Formula & Symmetry & Method & Remark & Result \\
\hline
a-Al$_2$O$_3$-MgO-HfO$_2$-Y$_2$O$_3$ (32.7 mol% HfO$_2$, 21.6 mol% Al$_2$O$_3$ and 9.2 mol% Y$_2$O$_3$, balance MgO) & - & ML-r2SCAN+rVV10 & a learned potential made the glass & dens. 5.4 g/cc \\
hexagonal PdAgBi & P6$_3$/mmc & ML-r²SCAN & - & ρ(300 K) 24 uOhm cm \\